H13C9BrN2 (P4/nmm) by ML-HSE06 with spin-orbit coupling where it matters, averaged at 300 K, over all directions => ⟨m_h*⟩ (HSE06) 4 m_0
Ga₃Ni₂FeO₆ (C2/m, monoclinic) by ML-r2SCAN+U => hole mass 8 m_0